ML estimates for real and hypothetical materials (not calculations)

With ML-DFT-r2SCAN, we obtain for Ca₂PN₃(100) surface (Cmc2₁) an ionization potential of 2.44 eV.
Calculations on amorphous P23Ta9Si62Te6 with ML-r2SCAN+rVV10 (remark: a learned potential made the glass) yield a mass density ρm of 4.32 g/cm3.
Calculations on the (103) surface of Ba5Zn3O (P4/nmm) with ML-DFT-r2SCAN yield a surface energy of 0.43 J m-2.
With ML-DFT-r2SCAN, we obtain for ScHfC(001) surface (Imma) a surface energy of 1.73 J m-2.
With ML-r2SCAN with HSE06 band edges, we obtain for ScSn2 on AlN(0001) (remark: this method failed a lab check) an n-SBH of 2.41 eV.
With ML-r2SCAN+rVV10, we obtain for a stack of two TiTeS monolayers (remark: this method failed a lab check) a reversible work of separation per unit interface area of 0.319 J m-2.
With ML-DFT-r2SCAN, we obtain for Sc₂SSiO₈ (C2/m) a formation energy per atom of -2.76 eV atom⁻¹.
With an ML model of a dielectric-dependent hybrid + spin-orbit coupling, we obtain for a LaSc₀.₂₅Lu₀.₇₅O₃/LaLuO₃ heterostructure (substrate: SrTiO₃(001)) (remark: this method failed a lab check) a conduction-band edge of LaLuO₃ above that of LaSc₀.₂₅Lu₀.₇₅O₃ of 0.12 eV.